A fitted model's guesses for possibly hypothetical materials (not simulated directly):

a-ZrO2–TeO2 (55 mol% ZrO2, 45 mol% TeO2) by ML-DFT-r2SCAN (remark: a learned potential made the glass) -> static dielectric constant ε0 19
Zr5Si3 on top of AlGaAs2(001) by ML-DFT-r2SCAN -> energy per unit interface area 0.2 J m-2